Neural-network predictions for materials that may not exist (not simulated directly)

1. FrCaAsO4 (P2_1/m), at a temperature of 300 K: ML-r2SCAN kL (no isotope scattering) 1.05 W/m·K
2. InAl2As3 (Cc), at a temperature of 300 K: ML-r2SCAN+rVV10 kL (no isotope scattering) 20.3 W/m·K
3. Sr4HfO6 (R-3c), at 300 K: ML-r2SCAN kL (no isotope scattering) 2.75 W/m·K
4. Ba2Li6Pr2MgS9 (Pnma), at 300 K: ML-r2SCAN+rVV10 kL (no isotope scattering) 1.87 W/m·K
5. SiAs4Te8 (P2): ML-r2SCAN+rVV10 Tr(κL)/3 of the isotopically pure material at room temperature (BTE, r2SCAN functional) 0.77 W/m·K
6. CaSeO4 (P2_1/c), at a temperature of 300 K: ML-r2SCAN kL (no isotope scattering) 1.64 W/m·K
7. Sr2Ca7(O2)(OH)16 (C2/m), at a temperature of 300 K: ML-r2SCAN kL (no isotope scattering) 2.19 W/m·K
8. CdAl4Sb4Se (R3m), at a temperature of 300 K: ML-r2SCAN+rVV10 kL (no isotope scattering) 12.4 W/m·K
9. LiYSeS (R3m): ML-r2SCAN Tr(κL)/3 of the isotopically pure material at room temperature (BTE, r2SCAN functional) 2.62 W/m·K
10. TbBe6B9O21 (R3m), temperature: 300: ML-r2SCAN Tr(κL)/3 of the isotopically pure material at room temperature (BTE, r2SCAN functional) 10.9 W/m·K
11. Nd3BiO4Br4 (Pmm2): ML-r2SCAN Tr(κL)/3 of the isotopically pure material at room temperature (BTE, r2SCAN functional) 3.11 W/m·K
12. ZrCN2 (Fm-3m), at a temperature of 300 K: ML-r2SCAN kL (no isotope scattering) 9.4 W/m·K